| Compound | Symmetry | System | Functional | Formation energy [eV] |
|---|---|---|---|---|
| As2 Mg2 Zn1 | Ibam | neutral arsenic vacancy (VAs), As-rich | ML-r2SCAN+rVV10 | 2.85 |
| SrMn7Ni12 | Im-3 | neutral Mn vacancy, Mn-rich | ML-r2SCAN+U | 1.91 |
| Co1 Rh1 Se6 Ta18 | Cmcm | neutral tantalum vacancy (VTa), Ta-rich | ML-r²SCAN | 1.39 |
| Ba2 Ge1 | Pnma | neutral germanium vacancy (VGe), Ge-rich | ML-r²SCAN | 2.35 |
| Ca1 O5 P1 V1 | C2/c | neutral calcium vacancy (Vac_Ca), Ca-rich | ML-r2SCAN+U | 6.41 |
| TiAg3Ir4O12 | C2/m | neutral O vacancy, O-rich | ML-r²SCAN | 2.63 |
| Cr2 Mn1 O7 Te1 | P-1 | neutral tellurium vacancy (VTe), Te-rich | ML-r2SCAN+U | 5.14 |
| Y2S3 | R-3m | neutral S vacancy, S-rich | ML-r2SCAN+rVV10 | 4.70 |
| Ga1 O8 Se2 Tl1 | C2/m | neutral oxygen vacancy (VO), O-rich | ML-r2SCAN+U | 1.23 |
| Cu2 Ge1 Mg1 Se4 | Ama2 | neutral copper vacancy (VCu), Cu-rich | ML-r²SCAN | 0.29 |
| B1 Mg10 S9 Se2 | C222 | neutral magnesium vacancy (VMg), Mg-rich | ML-r2SCAN+rVV10 | 1.55 |
| Ba3 Mg2 Sn3 Tl1 | Amm2 | neutral thallium vacancy (VTl), Tl-rich | ML-r²SCAN | 1.04 |
| Cu2 In1 Sc1 | Fm-3m | neutral copper vacancy (VCu), Cu-rich | ML-r²SCAN | 0.33 |
| Sr6TbZr2BiSe13 | R-3 | neutral Se vacancy, Se-rich | ML-r²SCAN | 3.34 |
| Al4 Nd1 Pt1 | Cmcm | neutral platinum vacancy (VPt), Pt-rich | ML-r²SCAN | 3.97 |
| Mo1 N2 O33 Sr36 | Pa-3 | neutral nitrogen vacancy (VN), N-rich | ML-r²SCAN | 2.23 |
| I12 Rh1 Tb7 | R-3 | neutral rhodium vacancy (VRh), Rh-rich | ML-r2SCAN+rVV10 | 3.13 |
| Ga2 O5 Ti1 | Pnma | neutral oxygen vacancy (VO), O-rich | ML-r²SCAN | 4.56 |
| Bi2Ge4O11 | C2/c | neutral Bi vacancy, Bi-rich | ML-r²SCAN | 7.39 |
| Gd211 | P4/mbm | neutral oxygen vacancy (VO), O-rich | ML-r²SCAN | 3.63 |
| Co4 Hf2 Zn3 | C2/m | neutral zinc vacancy (VZn), Zn-rich | ML-r²SCAN | 1.52 |
| Fe6InBi | Pm-3 | neutral Fe vacancy, Fe-rich | ML-r2SCAN+rVV10 | 0.67 |
| C9 Sr3 Ti4 V2 | Pmma | neutral carbon vacancy (Vac_C), C-rich | ML-r²SCAN | 1.15 |
| Ag2 Bi2 S13 Sb8 Se1 Sr4 | P-1 | neutral silver vacancy (VAg), Ag-rich | ML-r2SCAN+rVV10 | 0.52 |